All values below are estimates from a machine-learned model of what the named method would give, not calculations or measurements. Some random noise has been added.

The segregation energy (final minus initial energy as the dopant leaves the semiconductor interior for the best interface site) for amorphous Sc0.8Y0.2O1.5 on Si(001) with a single Pt interstitial at the interface (remark: an idealized interface; a learned potential made the glass), according to estimated r2SCAN, is -0.9 eV.
The predicted best-site segregation energy (interface minus semiconductor interior) for one Cr atom in an interstitial position at an interface site in the LaC2/Si(001) stack (remark: an idealized interface), using estimated r2SCAN, is -1.80 eV.
Note that the estimated r2SCAN segregation energy per atom (most stable interface position minus a position inside the semiconductor) for a single vanadium interstitial sitting between the Pd2As (relaxed from COD 9012381) film and the Si(001) surface (remark: an idealized interface) is about -2.2 eV.
We report the estimated r2SCAN segregation energy (best interface site versus semiconductor bulk, negative values favour pile-up) for the ZrPt3/Ge(110) heterointerface hosting one Nb atom in an interstitial position (remark: an idealized interface) as about -2.9 eV.
The estimated r2SCAN data give the bulk-to-interface transfer energy (dopant energy at the best interface site minus that in the semiconductor) for Zn on a host lattice site where Mn5Ge3 (Mn5Si3 type) meets SiGe(110) (remark: an idealized interface) as -0.9 eV.
This section concerns one S atom in an interstitial position at the junction of Nb3Ge and Ge(110) (remark: an idealized interface), whose interfacial dopant segregation energy in estimated r2SCAN is -2.2 eV.
The entry for the Al-on-Si substitution at the interface of Si(001) with an overlayer of Pt3Ga (remark: an idealized interface) records the estimated r2SCAN interfacial segregation energy as -2.29 eV.
If you need the bulk-to-interface transfer energy (dopant energy at the best interface site minus that in the semiconductor) for one In atom in place of a host Si atom at the CuSe2/Si(001) interface (remark: an idealized interface), estimated r2SCAN gives -1.5 eV.
Estimated r2SCAN | the N_i defect at the interface of SiGe(110) with an overlayer of W (remark: an idealized interface) | interface segregation energy | -1.5 eV
The segregation energy that estimated r2SCAN assigns to a single C interstitial sitting between the V3Ge film and the SiGe(001) surface (remark: an idealized interface) is -3.19 eV.
Checked the estimated r2SCAN dopant segregation energy (positive if the dopant prefers the semiconductor interior to every interface site) for interstitial Ru at an interface site in the NbGe2/Si(001) stack (remark: an idealized interface) and got -1.8 eV.
We consider Bi on the Si sublattice placed at the amorphous La0.8Si0.2O1.6-on-Si(001) interface (remark: an idealized interface; a learned potential made the glass), for which the estimated r2SCAN interface segregation energy (referenced to the dopant inside the semiconductor, negative if the best interface site attracts it) is about -0.13 eV.
Turning to a single N interstitial sitting between the Y5Si3 film and the Ge(001) surface (remark: an idealized interface), the estimated r2SCAN segregation energy (energy change on moving the dopant from inside the semiconductor to its most stable interface site) amounts to -4.8 eV.
For the B-on-Si substitution at the interface between CuTe and Si(001) (remark: an idealized interface), we find the estimated r2SCAN bulk-to-interface segregation energy to be about -0.58 eV.
If estimated r2SCAN is used for one Ag atom in an interstitial position where HfOs meets Si(110) (remark: an idealized interface), the resulting interface segregation energy is -1.91 eV.
